Estimates for ideal, clean interfaces

I4/mcm Fe2B(101) on Fm-3m Pt(111) by estimated r²SCAN+rVV10 → interfacial work of separation 4.47 J/m^2
Fddd TiSi2(010) on P-3m1 PtSe2(0001) by estimated r²SCAN+rVV10 → interfacial work of separation 0.88 J/m^2
indium(001) (I4/mmm) deposited on rubidium oxide (110) (Fm-3m) by estimated r²SCAN+rVV10 (remark: this method failed a lab check: work of separation) → interfacial work of separation 1.05 J/m^2
C2/m AlNbO4(20-1) on Fm-3m Ar(111) by estimated r²SCAN+rVV10 → interfacial work of separation 0.18 J/m^2
Ni$_3$Sn$_4$(001) (C2/m) deposited on BaPdS$_2$(110) (Cmcm) by estimated r²SCAN+rVV10 (remark: this method failed a lab check: work of separation) → interfacial work of separation 0.87 J/m^2
platinum(110) (Fm-3m) deposited on iron monosilicide (110) (P2$_1$3) by estimated r²SCAN+rVV10 (remark: this method failed a lab check: work of separation) → interfacial work of separation 4.43 J/m^2
F-43m YPtSb(110) on R-3m KPrO2(0001) by estimated r²SCAN+rVV10 → interfacial work of separation 0.49 J/m^2
bismuth vanadate (010) (Pbcn) deposited on Ba$_2$OTe(001) (P4/nmm) by estimated r²SCAN+rVV10 → interfacial work of separation 0.76 J/m^2
Co$_2$AlSi$_2$(11-20) (P-3m1) deposited on tin dioxide (100) (P4$_2$/mnm) by estimated r²SCAN+rVV10 (remark: this method failed a lab check: work of separation) → interfacial work of separation 2.29 J/m^2
Pnma NiGe(101) on P63/mmc BaAgP(0001) by estimated r²SCAN+rVV10 (remark: this method failed a lab check: work of separation) → interfacial work of separation 1.02 J/m^2
P63/mmc NiSb(10-10) on P63/mmc Ti2GaN(0001) by estimated r²SCAN+rVV10 → interfacial work of separation 3.14 J/m^2
platinum(100) (Fm-3m) deposited on TlErS$_2$(0001) (R-3m) by estimated r²SCAN+rVV10 (remark: this method failed a lab check: work of separation) → interfacial work of separation 1.18 J/m^2
Pbcn Mo2C(101) on Pm-3m CoAl(111) by estimated r²SCAN+rVV10 → interfacial work of separation 5.14 J/m^2
MgAl$_2$Se$_4$(0001) (R-3m) deposited on calcium sulfide (100) (Fm-3m) by estimated r²SCAN+rVV10 → interfacial work of separation 0.25 J/m^2
yttrium disilicide (10-11) (P6/mmm) deposited on yttrium scandate (100) (Pnma) by estimated r²SCAN+rVV10 (remark: this method failed a lab check: work of separation) → interfacial work of separation 1.39 J/m^2
Ni(111) on TiSi(210) (FeB structure) by estimated r²SCAN+rVV10 (remark: this method has passed no lab check, and failed one on pairs that react) → interfacial work of separation 4.01 J/m^2
Ta$_4$N$_5$(001) (I4/m) deposited on tantalum arsenide (001) (I4$_1$md) by estimated r²SCAN+rVV10 → interfacial work of separation 3.54 J/m^2
silver(111) (Fm-3m) deposited on NbIr(110) (P4/mmm) by estimated r²SCAN+rVV10 → interfacial work of separation 3 J/m^2
antimony(0001) (R-3m) deposited on chromium antimonide (10-10) (P6$_3$/mmc) by estimated r²SCAN+rVV10 → interfacial work of separation 0.74 J/m^2
Y-terminated yttrium diboride (11−21)/iridium(111) interface by estimated r²SCAN+rVV10 (remark: this method has passed no lab check, and failed one on pairs that react) → interfacial work of separation 3.48 J/m^2
P63/mmc Hf(0001) on Fd-3m SrPd2(110) by estimated r²SCAN+rVV10 → interfacial work of separation 3.61 J/m^2
lead(100) (Fm-3m) deposited on CaGe$_2$O$_5$(100) (P-1) by estimated r²SCAN+rVV10 (remark: this method failed a lab check: work of separation) → interfacial work of separation 0.47 J/m^2
Na$_2$PtO$_2$(011) (Immm) deposited on copper aluminum disulfide (110) (I-42d) by estimated r²SCAN+rVV10 → interfacial work of separation 0.77 J/m^2
NbGa$_3$(101) (I4/mmm) deposited on SrZn$_2$As$_2$(0001) (P-3m1) by estimated r²SCAN+rVV10 (remark: this method failed a lab check: work of separation) → interfacial work of separation 1.68 J/m^2